Machine-learning estimates, not calculations

| Crystal | Method | Remark | Separation work [J/m^2] |
|---|---|---|---|
| film of hexagonal MgB$_2$ (10-10) on tetragonal ZrO$_2$ (100) | estimated r²SCAN+rVV10 | this method failed a lab check: work of separation | 2.44 |